Machine-learning estimates for real and hypothetical materials (not calculations)

- Sr5Bi2O10 (Cc): ML-r2SCAN E_coh 4.73 eV/atom
- In2CaP2 (R-3m, #166): ML-r2SCAN+rVV10 E_coh 3.68 eV/atom
- LiGeBS4 (P-1): ML-r2SCAN E_coh 4.03 eV/atom
- MnGe2 (Pmmn): ML-r2SCAN E_coh 3.61 eV/atom
- Cu2InZn4HfY2 (P2, #3): ML-r2SCAN E_coh 3.39 eV/atom
- Sc5Sb3 (Pnma, #62): ML-r2SCAN E_coh 4.44 eV/atom
- Nb2HfB6 (R-3m, #166): ML-r2SCAN E_coh 7.14 eV/atom
- Sc2B5C3SN2 (R-3m, #166): ML-r2SCAN E_coh 6.63 eV/atom
- KTcICl6 (C2): ML-r2SCAN+rVV10 E_coh 2.99 eV/atom
- WMgRbN3 (Pc, #7): ML-r2SCAN+rVV10 E_coh 5.09 eV/atom
- CaZnS4O14 (P-1): ML-r2SCAN E_coh 4.41 eV/atom
- PtCoCr4 (P4/mcc, #124): ML-r2SCAN E_coh 4.06 eV/atom
- Al2CdSb2Te (P2_1, #4): ML-r2SCAN+rVV10 E_coh 3.10 eV/atom
- Ti4Pb2O9F2 (C2/m, #12): ML-r2SCAN E_coh 6.02 eV/atom
- Be4Pt2GeZn (R-3m, #166): ML-r2SCAN E_coh 4.31 eV/atom
- PtPdCa6O10 (C2, #5): ML-r2SCAN E_coh 5.20 eV/atom
- Pd3InY2 (P-3m1, #164): ML-r2SCAN E_coh 4.70 eV/atom
- Hf2CsN3 (Cmc2_1, #36): ML-r2SCAN E_coh 6.16 eV/atom
- Al2SSeCl2 (Cm, #8): ML-r2SCAN+rVV10 E_coh 4.07 eV/atom
- Zn2Ir4Pd3 (P3m1, #156): ML-r2SCAN E_coh 4.98 eV/atom
- Cu8Ca3SrP8 (Pmn2_1, #31): ML-r2SCAN E_coh 3.97 eV/atom
- InSnBi (F-43m): ML-r2SCAN+rVV10 E_coh 2.78 eV/atom
- Bi6AlSr3Ba6Te2 (C2/m, #12): ML-r2SCAN+rVV10 E_coh 3.65 eV/atom
- ZrSc6Ge6 (P6/mmm): ML-r2SCAN E_coh 4.95 eV/atom
- C2H10I2N2Pt (P4/mnc): ML-r2SCAN+rVV10 E_coh 3.60 eV/atom
- Cr9Ca4O17 (C2, #5): ML-r2SCAN E_coh 5.62 eV/atom
- Ta3TeSeS4 (Pmc21): ML-r2SCAN+rVV10 E_coh 5.74 eV/atom
- ReW23N48 (C222, #21): ML-r2SCAN E_coh 6.13 eV/atom
- BaRbPS4 (Pnma, #62): ML-r2SCAN E_coh 3.99 eV/atom
- Hf4U3P8 (R-3m, #166): ML-r2SCAN E_coh 5.88 eV/atom
- sodium bismuth sulfide (NaBiS2) (Fdd2, #43): ML-r2SCAN+rVV10 E_coh 3.32 eV/atom
- ZrNi2Ir3 (P4/mmm): ML-r2SCAN E_coh 6.51 eV/atom